Machine-learning estimates for materials that may not exist (not calculations).

We ran ML-DFT (r2SCAN) on NaMo6Se8 (space group R-3) and found that its plasma frequency ω<sub>p</sub> is 1.30 eV.

When Sr2NiPtO6 (space group Fm-3m) is calculated with ML-r2SCAN+U, the plasma frequency ω<sub>p</sub> is 1.89 eV.

When KHgSn (space group No. 12) is calculated with ML-r2SCAN+rVV10, the plasma frequency ω<sub>p</sub> is 3.09 eV.

We ran ML-r2SCAN+rVV10 on Co2PdTe6 (space group C2/m) and found that its plasma frequency ω<sub>p</sub> is 3.36 eV.

We ran ML-DFT (r2SCAN) on Mg<sub>2</sub>Ni<sub>3</sub>Al<sub>2</sub> (space group No. 139) and found that its plasma frequency ω<sub>p</sub> is 5.52 eV.

We ran ML-DFT (r2SCAN) on Sr<sub>4</sub>Mg<sub>6</sub>Zn<sub>11</sub>Rh<sub>5</sub> (space group No. 99) and found that its plasma frequency ω<sub>p</sub> is 3.64 eV.

We ran ML-DFT (r2SCAN) on Hf<sub>2</sub>ZrGa (space group No. 123) and found that its plasma frequency ω<sub>p</sub> is 3.96 eV.

We ran ML-DFT (r2SCAN) on La3Al9Ge2 (space group Immm) and found that its plasma frequency ω<sub>p</sub> is 4.08 eV.

When Sr<sub>2</sub>Ti<sub>2</sub>Rh<sub>7</sub>Au<sub>2</sub> (space group No. 65) is calculated with ML-DFT (r2SCAN), the plasma frequency ω<sub>p</sub> is 3.51 eV.

When Hf<sub>3</sub>Zr<sub>3</sub>CoAg<sub>2</sub> (space group No. 189) is calculated with ML-DFT (r2SCAN), the plasma frequency ω<sub>p</sub> is 2.90 eV.

We ran ML-DFT (r2SCAN) on Ba<sub>4</sub>Pu<sub>2</sub>Al<sub>2</sub>InGa<sub>8</sub>Au<sub>6</sub> (space group No. 115) and found that its plasma frequency ω<sub>p</sub> is 2.38 eV.

When Ca<sub>6</sub>Al<sub>6</sub>Ag<sub>5</sub>OsPd (space group No. 65) is calculated with ML-DFT (r2SCAN), the plasma frequency ω<sub>p</sub> is 3.38 eV.

When AgZn<sub>14</sub>Si (space group No. 156) is calculated with ML-DFT (r2SCAN), the plasma frequency ω<sub>p</sub> is 6.59 eV.

When La<sub>3</sub>As<sub>2</sub> (space group No. 62) is calculated with ML-DFT (r2SCAN), the plasma frequency ω<sub>p</sub> is 1.54 eV.

We ran ML-DFT (r2SCAN) on La7NiTe5 (space group Cmcm) and found that its plasma frequency ω<sub>p</sub> is 1.91 eV.

We ran ML-DFT (r2SCAN) on Sc2PdRu (space group Fm-3m) and found that its plasma frequency ω<sub>p</sub> is 4.19 eV.

We ran ML-DFT (r2SCAN) on BaRhPt (space group Imma) and found that its plasma frequency ω<sub>p</sub> is 3.72 eV.

When Nb<sub>3</sub>B<sub>2</sub>S (space group No. 194) is calculated with ML-DFT (r2SCAN), the plasma frequency ω<sub>p</sub> is 4.22 eV.

We ran ML-DFT (r2SCAN) on C15 PrPt<sub>2</sub> and found that its plasma frequency ω<sub>p</sub> is 3.46 eV.

When TiZnVRh (space group P4mm) is calculated with ML-DFT (r2SCAN), the plasma frequency ω<sub>p</sub> is 2.34 eV.

When La<sub>2</sub>AlFe<sub>9</sub> (space group No. 123) is calculated with ML-DFT (r2SCAN), the plasma frequency ω<sub>p</sub> is 3.08 eV.

When ScZr<sub>4</sub>In<sub>5</sub> (space group No. 123) is calculated with ML-DFT (r2SCAN), the plasma frequency ω<sub>p</sub> is 4.45 eV.

When VTi<sub>2</sub>W<sub>5</sub> (space group No. 139) is calculated with ML-DFT (r2SCAN), the plasma frequency ω<sub>p</sub> is 6.60 eV.

We ran ML-DFT (r2SCAN) on RhGe<sub>2</sub> (space group No. 63) and found that its plasma frequency ω<sub>p</sub> is 4.52 eV.